Machine-learning estimates, not calculations

A Se_O-Nb_Hf pair in monoclinic HfO2 was studied in ML-HSE06, where its complex binding energy (positive means attraction) for Nb_Hf^- + Se_O^0 → (Nb_Hf–Se_O)^- equals 0.63 eV. Within estimated HSE06, a Co_i-Y_Al pair in wurtzite AlN (P6_3mc) (remark: shallow levels aren't counted) is found to have an acceptor level (0/-) above E_v of 5.1 eV. Within ML-HSE06, a Li_i-Ge_Al pair in θ-Al2O3 (C2/m) is found to have a complex binding energy (positive means attraction) for neutral defects of 2.75 eV. An O_Si-Au_Si pair in 4H-SiC (P6_3mc) was studied in estimated HSE06, where its complex binding energy (positive means attraction) for Au_Si^0 + O_Si^2+ → (Au_Si–O_Si)^2+ equals 0.97 eV.